Estimated by a model fitted to DFT

According to ML-r²SCAN+rVV10, β-TeO3(0001)/rhombohedral RbNdS2(0001) has an ideal work of separation (W_sep) of 0.8 J m⁻².
At the ML-r²SCAN+rVV10 level, Fm-3m Cu(111) on Fm-3m ThP(100) shows an ideal work of separation (W_sep) of 2.13 J m⁻².